ML estimates for real and hypothetical materials

Formula; Space group; Method; Predicted energy gap [eV]
Y2GeCl2; R-3m; ML-r²SCAN+rVV10; 0.36
CaGa2O(BO3)2; R-3c; ML-HSE; 5.86